Crystal	Method	Remark	Formation energy [eV atom⁻¹]
amorphous B$_{0.944}$N$_{0.056}$:H (28 at.% H, ρ = 1.175 g/cm³)	ML-r2SCAN+rVV10	a learned potential made the glass	0.0
amorphous silicon yttrium oxide (Si$_{0.78}$Y$_{0.22}$O$_{1.89}$)	ML-r2SCAN+rVV10	a learned potential made the glass	-3.1
amorphous hafnium scandium silicon oxide (Hf$_{0.76}$Sc$_{0.19}$Si$_{0.05}$O$_{1.905}$)	ML-r2SCAN+rVV10	a learned potential made the glass	-3.7
amorphous Ti81Sr14Cu5 oxide	ML-r2SCAN+rVV10	a learned potential made the glass	-3.3